1. Al host with Nb solute at T = 900 K: ML-r²SCAN grain-boundary segregation free energy ΔG<sub>seg</sub> -0.36 eV
2. TiFe6Si6 (P6/mmm), Fe migration by the vacancy mechanism, path: the easiest: ML-r2SCAN on a learned potential's paths migration barrier E<sub>m</sub> 1.87 eV
3. Ra<sub>3</sub>CdTa<sub>2</sub>O<sub>9</sub>(0001) slab (P-3m1, trigonal): ML-r²SCAN ionization energy 4.08 eV
4. glassy Ge<sub>61</sub>N<sub>39</sub> (ρ = 2.391 g/cm³): ML-r2SCAN+rVV10 (remark: a learned potential made the glass) tensile modulus 123 GPa
5. Pnma IrSi(101) on P3221 SiO2(10-10): ML-r2SCAN+rVV10 with HSE06 band edges (remark: this method failed a lab check) barrier height Φ<sub>Bn</sub> 3.96 eV
6. ZrAl<sub>2</sub>Zn<sub>6</sub>InCo<sub>3</sub> (P-4, tetragonal): ML-r²SCAN (remark: without LO-TO splitting) top zone-centre optical mode 338 cm-1
7. YbCuGe (Immm, orthorhombic): ML-r²SCAN intrinsic resistivity at 300 K 25.9 μΩ-cm
8. BaFeO2 (C2/c): ML-r2SCAN+U conduction-band effective mass 0.75 m_e